Machine-learning estimates, not calculations

## Pm-3m TmAu(110) covered by Fm-3m LaTe(100)
ML-estimated r2SCAN+rVV10 results
work of separation: 1.25 J/m²

## R-3m KNdTe₂(10-14) covered by F-43m ZnSe(110)
ML-estimated r2SCAN+rVV10 results
work of separation: 0.33 J/m²

## C2/m Al2O3(100) on Fm-3m CeO2(110)
ML-estimated r2SCAN+rVV10 results
work of separation: 1.14 J/m²

## Fm-3m Rh(111) covered by Pm-3m HoMg(110)
ML-estimated r2SCAN+rVV10 results
work of separation: 4.25 J/m²

## Pm-3m MgPd(110) covered by Ccce AuSn₄(001)
ML-estimated r2SCAN+rVV10 results
work of separation: 1.71 J/m²

## Pm-3m SrTiO3(100) on P-4m2 InGaP2(100) [zincblende (110)]
ML-estimated r2SCAN+rVV10 results
work of separation: 0.76 J/m²

## R-3m Bi(0001) covered by R-3m Sb(0001)
ML-estimated r2SCAN+rVV10 results
work of separation: 0.54 J/m²

## F-43m BeSe(110) covered by P4₂/mnm IrO₂(100)
ML-estimated r2SCAN+rVV10 results
remark: this method failed a lab check: work of separation
work of separation: 1.71 J/m²

## Fm-3m HgPo(100) on Pnma BaH2(011)
ML-estimated r2SCAN+rVV10 results
remark: this method failed a lab check: work of separation
work of separation: 0.73 J/m²

## Fm-3m CdO(100) covered by Pm-3m CoAl(110)
ML-estimated r2SCAN+rVV10 results
remark: this method failed a lab check: work of separation
work of separation: 1.6 J/m²

## P4₂/mnm MgF₂(100) covered by P4₁2₁2 Ti₅Si₄(001)
ML-estimated r2SCAN+rVV10 results
remark: this method failed a lab check: work of separation
work of separation: 0.84 J/m²

## Pnma Cr₃C(011) covered by C2/m Ni₃Sn₄(100)
ML-estimated r2SCAN+rVV10 results
work of separation: 4.08 J/m²

## I4/mmm BaO₂(001) covered by Imm2 Cu₂SnTe₃(101)
ML-estimated r2SCAN+rVV10 results
remark: this method failed a lab check: work of separation
work of separation: 0.63 J/m²

## R-3m NaYS2(0001) on R-3 CrGeTe3(0001)
ML-estimated r2SCAN+rVV10 results
work of separation: 0.34 J/m²

## Cmcm Pd₃S(001) covered by P6₃/mmc Tl(10-10)
ML-estimated r2SCAN+rVV10 results
work of separation: 2.12 J/m²

## Pm-3m YPd₃(111) covered by P6₃/mmc Mg(0001)
ML-estimated r2SCAN+rVV10 results
work of separation: 2.36 J/m²

## Im-3m Na(111) covered by Fm-3m Au(111)
ML-estimated r2SCAN+rVV10 results
work of separation: 1.58 J/m²

## P4₁2₁2 Ti₅Si₄(001) covered by P4/mcc TaTe₄(100)
ML-estimated r2SCAN+rVV10 results
work of separation: 1.9 J/m²

## R-3m NaLuS₂(10-14) covered by F-43m ZnS(100)
ML-estimated r2SCAN+rVV10 results
work of separation: 0.95 J/m²

## P63/mmc AuSn(0001) on P212121 BaGeO3(001)
ML-estimated r2SCAN+rVV10 results
remark: this method failed a lab check: work of separation
work of separation: 0.46 J/m²

## F-43m AlAs(110) covered by Pa-3 RuS₂(100)
ML-estimated r2SCAN+rVV10 results
work of separation: 1.17 J/m²

## Im-3m Li(110) on Fdd2 Y3Ge5(001)
ML-estimated r2SCAN+rVV10 results
work of separation: 1.95 J/m²

## P6₃/mcm Y₅Ge₃(10-10) covered by P6/mmm NbB₂(10-11)
ML-estimated r2SCAN+rVV10 results
work of separation: 3.05 J/m²

## Pnma Sr3SiO(001) on P-4m2 AlInAs2(112) [zincblende (110)]
ML-estimated r2SCAN+rVV10 results
work of separation: 1.22 J/m²